Properties predicted by machine learning for materials that may not exist (not simulated directly):

1. glassy Al66Zr34 (at.%): ML-DFT-r2SCAN (remark: a learned potential made the glass) mass density 4.6 g/cm³
2. a-SiO2/(Cs,Sr)Ox/a-HfO2 (Cs:Sr = 50:50 in the interlayer): ML-DFT-r2SCAN (remark: a learned potential made the glass; this method failed a lab check; the HfO2 is largely crystalline) Vt shift -1.79 V
3. crystalline MnMo on top of amorphous ZrO2: ML-DFT-r2SCAN (remark: a learned potential made the glass; this method failed a lab check) Φm,eff 4.0 eV
4. Co2NiO6 (Cmce): ML-r2SCAN+U B0 77 GPa
5. monolayer WS2/Ti3C2Cl2: ML-r2SCAN+rVV10 unrelaxed work of adhesion 0.3 J/m2
6. Zn2LaRbTeSe3 (Ima2), 300 K: ML-r2SCAN+rVV10 kL (no isotope scattering) 0.9 W/(m K)
7. AlAuTa6 (Pm-3): ML-DFT-r2SCAN B0 204 GPa
8. Mg2TaRu3 (Cmmm): ML-DFT-r2SCAN ωp 5.1 eV